These calculated values have been blurred a little, so none is exact.

Density functional theory with approximate hybrid DFT (HSE06) puts the energy for Si-site substitution in the Si₀.₇₅Ge₀.₂₅ interior with respect to the main interfacial site for Te in place of Ge or Si at the interface of Si on Si0.75Ge0.25(001) (1.66×10¹⁴ per cm²) (remark: the alloy is an ordered stand-in) at 0.10 eV.
Within the approximate DFT (r2SCAN) approximation, the energy for In-site substitution in the In₀.₅Al₀.₅As interior with respect to the main interfacial site for B replacing Al or In at the interface of In₀.₅Al₀.₅As grown on InP(001) (1.43×10¹⁴ atoms/cm²) takes the value about 0.41 eV.
According to approximate hybrid DFT (HSE06), the substitutional impurity energy in the bulk of the germanium, referenced to the principal interfacial site for C_Ge at the GaAs/Ge(110) heterointerface (1.46×10¹⁴ atoms/cm²) equals about 0.2 eV.
According to approximate DFT (r2SCAN), the energy for Ga-site substitution in the GaAs interior with respect to the main interfacial site for In replacing Al or Ga at the interface of AlAs grown on GaAs(001) (1.56×10¹⁴ atoms/cm²) equals 0.0 eV.
The approximate hybrid DFT (HSE06) functional places the dopant energy on the Ge lattice site in the second Ge atomic layer from the interface, relative to the primary interface site for Sn in place of Ge or Si at the interface of Ge on Si(001) (1.69×10¹⁴ per cm²) at about -0.1 eV.
As for Al in place of Ge or Si at the interface of Si0.75Ge0.25 on Si(001) (1.69×10¹⁴ per cm²) (remark: the alloy is an ordered stand-in), the energy for Si-site substitution in the Si₀.₇₅Ge₀.₂₅ interior with respect to the main interfacial site with approximate hybrid DFT (HSE06) comes out at about 0.0 eV.
Checked the approximate hybrid DFT (HSE06) E(Ge site, 1st atomic layer of Si₀.₅Ge₀.₅) − E(main interface site) for Sb in place of Ge or Si at the interface of Si0.5Ge0.5 on Si(110) (1.19×10¹⁴ per cm²) (remark: the alloy is an ordered stand-in) and got about -0.02 eV.
Result for Si replacing Al or Ga at the interface of Al₀.₂₅Ga₀.₇₅As grown on GaAs(001) (1.56×10¹⁴ atoms/cm²), approximate DFT (r2SCAN) level, energy for Ga-site substitution in the second Al₀.₂₅Ga₀.₇₅As atomic layer with respect to the main interfacial site: about -0.01 eV.
The value we adopt for the approximate DFT (r2SCAN) energy at an interstitial site in the interface with respect to the main interfacial site of Cu as an interstitial at the interface of Si0.5Ge0.5 on Si(001) (1.69×10¹⁴ per cm²) (remark: another sort of site lies lower; the alloy is an ordered stand-in) is 0.00 eV.
For Se substituting for Ge or Si at the interface of Ge grown on Si₀.₂₅Ge₀.₇₅(001) (1.59×10¹⁴ atoms/cm²) (remark: the alloy is an ordered stand-in), we find the approximate hybrid DFT (HSE06) energy for Ge-site substitution in the Si₀.₂₅Ge₀.₇₅ interior with respect to the main interfacial site to be 0.10 eV.
